Neural-network predictions for materials that may not exist (not simulated directly):

ML-r2SCAN+rVV10 run on DyGe3Ir2Se18 (space group #14) finished: ΔH_f (incl. SOC) = -0.4 eV per atom
ML-r2SCAN meta-GGA run on GeHg3 (space group #194) finished: ΔH_f (incl. SOC) = 0.2 eV per atom
ML-r2SCAN meta-GGA run on Ta12CrO33 (space group C2) finished: ΔH_f (incl. SOC) = -3.0 eV per atom
ML-r2SCAN meta-GGA run on Ni2WMg (space group #225) finished: ΔH_f (incl. SOC) = 0.0 eV per atom
ML-r2SCAN+U run on GaB2SbO6 (space group P-1) finished: ΔH_f (incl. SOC) = -2.2 eV per atom
ML-r2SCAN meta-GGA run on Co3SiPt12 (space group P4/mmm) finished: ΔH_f (incl. SOC) = -0.2 eV per atom
ML-r2SCAN meta-GGA run on Sc3Ti9Ni4Sb2S6 (space group #38) finished: ΔH_f (incl. SOC) = -1.1 eV per atom
ML-r2SCAN+rVV10 run on CsAgCeCl6 (space group #163) finished: ΔH_f (incl. SOC) = -2.0 eV per atom
ML-r2SCAN meta-GGA run on BaBeK2 (space group #11) finished: ΔH_f (incl. SOC) = 0.1 eV per atom
ML-r2SCAN meta-GGA run on Cs4NaNp2AgO8 (space group #9) finished: ΔH_f (incl. SOC) = -2.3 eV per atom
ML-r2SCAN meta-GGA run on MgCo8Al7 (space group #221) finished: ΔH_f (incl. SOC) = -0.4 eV per atom
ML-r2SCAN+rVV10 run on Y8GeSi3Se4 (space group R-3m) finished: ΔH_f (incl. SOC) = -1.6 eV per atom